Machine-learning estimates, not calculations

1. 4H-silicon carbide, vanadium atom occupying a Si lattice site next to a Bi atom occupying a C lattice site: surrogate HSE06 pairing energy (energy cost of separating the pair) for Fermi level at the valence band maximum 0.52 eV
2. β-gallia, Hf–Fe complex (HfGa–FeGa): ML-HSE06 pairing energy (energy cost of separating the pair) for (Fe_Ga-Hf_Ga)⁺¹ from Fe_Ga⁰ + Hf_Ga⁺¹ 0.06 eV
3. monoclinic zirconium oxide in #14, W–C complex (WZr–CZr): ML-HSE06 pairing energy (energy cost of separating the pair) for (C_Zr-W_Zr)⁻² from C_Zr⁻² + W_Zr⁰ 0.64 eV
4. monoclinic hafnium dioxide in #14, Mg–Cd complex (MgHf–CdHf): ML-predicted HSE06 pairing energy (energy cost of separating the pair) for (Cd_Hf-Mg_Hf)⁰ from Cd_Hf⁰ + Mg_Hf⁰ 0.95 eV
5. corundum (aluminium oxide), La–Ga complex (LaAl–GaAl): estimated HSE06 pairing energy (energy cost of separating the pair) for (Ga_Al-La_Al)⁺² from Ga_Al⁰ + La_Al⁺² 0.18 eV
6. monoclinic IGZO (InGaZnO4) in #10, Hf–Al complex (HfIn–AlZn), compositionally ordered alloy: estimated HSE06 pairing energy (energy cost of separating the pair) for (Al_Zn-Hf_In)⁺² from Al_Zn⁺¹ + Hf_In⁺¹ -0.19 eV